Surrogate-model predictions

At the surrogate r²SCAN+rVV10 level, R-3c Ti2O3(01-12) on Cmc21 Si2N2O(100) (remark: this method failed a lab check: work of separation) shows an interfacial work of separation of 3.14 J/m².

At the surrogate r²SCAN+rVV10 level, hexagonal MnSb(10-10)/rhombohedral NaInSe2(11-20) (remark: this method failed a lab check: work of separation) shows an interfacial work of separation of 0.9 J/m².

At the surrogate r²SCAN+rVV10 level, orthorhombic PdSe2(001)/tetragonal BaZrN2(001) shows an interfacial work of separation of 0.89 J/m².

According to surrogate r²SCAN+rVV10, cubic Nb3Pt(110)/orthorhombic CuSe2(010) has an interfacial work of separation of 3.89 J/m².

At the surrogate r²SCAN+rVV10 level, cubic Ir(100)/orthorhombic RbO(011) (remark: this method failed a lab check: work of separation) shows an interfacial work of separation of 0.72 J/m².

According to surrogate r²SCAN+rVV10, NaCl-type InTe(110)/SnSe(100) (Pnma) (remark: this method failed a lab check: work of separation) has an interfacial work of separation of 0.41 J/m².

According to surrogate r²SCAN+rVV10, cubic TiW(100) [bcc (100)]/bct In(110) has an interfacial work of separation of 2.98 J/m².

According to surrogate r²SCAN+rVV10, body-centered cubic Nb(110)/tetragonal PdSe(100) (remark: this method failed a lab check: work of separation) has an interfacial work of separation of 3.79 J/m².

According to surrogate r²SCAN+rVV10, P42/mnm MoO2(001) on I-4 Ti3Ge(110) has an interfacial work of separation of 3.62 J/m².

At the surrogate r²SCAN+rVV10 level, B1 LaBi(100)/tetragonal SnO2(100) (remark: this method failed a lab check: work of separation) shows an interfacial work of separation of 1.52 J/m².

At the surrogate r²SCAN+rVV10 level, half-Heusler ZrCoBi(110)/B3 AlSb(110) shows an interfacial work of separation of 2.1 J/m².

At the surrogate r²SCAN+rVV10 level, pyrite-type PdAs2(111)/cubic ZnTe(111)A (remark: this method failed a lab check: work of separation) shows an interfacial work of separation of 1.07 J/m².

At the surrogate r²SCAN+rVV10 level, tetragonal Mo2N(001)/cubic CaS(100) (remark: this method failed a lab check: work of separation) shows an interfacial work of separation of 0.98 J/m².

According to surrogate r²SCAN+rVV10, Fm-3m Rh2P(100) on Pm-3m ScPt(110) has an interfacial work of separation of 3.93 J/m².

At the surrogate r²SCAN+rVV10 level, orthorhombic CoGe2(110)/cubic NiAl(110) shows an interfacial work of separation of 2.71 J/m².

At the surrogate r²SCAN+rVV10 level, face-centered cubic Al(100)/rhombohedral RbHoSe2(10-14) (remark: this method failed a lab check: work of separation) shows an interfacial work of separation of 0.56 J/m².